Estimates, from a fitted model

Columns: ML-estimated band gap [electron-volts]; ML-estimated thermal conductivity [W/(m K)]; ML-estimated indentation hardness [GPa]; ML-estimated formation enthalpy [eV/atom]
Ga2MoIr2O10 1.25 6.0 12.5 -1.6
Cd3S10WTe2 2.09 0.78 1.64 -0.41
Y0.6La3.4InSbS9 2.00 0.66 2.76 -1.8
Mg3Sn3B2As2P6 1.58 4.42 5.9 -0.32
Cs0.96Ag0.04Tb2CuSe4 (No. 63) 1.58 1.01 2.32 -1.7
LiMg0.96Zn0.04N 3.16 7.1 8.6 -0.8
GaSe0.58Te0.42 1.75 7.4 1.16 -0.71
Cu2CdGe0.7Sn0.3Se4 1.14 1.83 2.32 -0.41
Hg2SiN2Cl2 2.89 1.24 1.95 -0.52
Rb4Ag2TeO6 2.29 0.81 2.05 -1.3
CaCr2P3IrO15 1.92 2.92 8.8 -2.3
Ta2PdO6 2.14 7.0 9.9 -2.5
Sn0.75Ge0.25Se 0.91 0.87 0.92 -0.42
MgCdSi2Sb4 1.19 4.20 4.24 -0.09
Rb6Li3Ta3In4S18 2.67 0.82 2.05 -1.3
Ba2Ge0.75Sn0.25 0.51 0.493 1.28 -0.60
CdAl4Sb4S 1.47 4.37 3.27 -0.38
Li2HgO2 3.30 4.37 2.66 -1.5
KNaTmTaO5 4.71 1.72 6.0 -3.1
Na4SrB2O6 5.09 1.74 3.60 -2.5
Zn2GeS4 3.12 3.53 3.51 -0.79
Ga0.37Sb1.63Se0.15 0.57 1.23 2.38 -0.15
NaGa5O8 4.58 5.6 8.1 -2.2
CdAsSe3 1.77 0.91 1.25 -0.31